Machine-learning estimates for possibly hypothetical materials (not calculations)

With ML-r2SCAN+D4, we obtain for HgScTe (P-3m1, trigonal) a modulus of rigidity (G) of 12 GPa.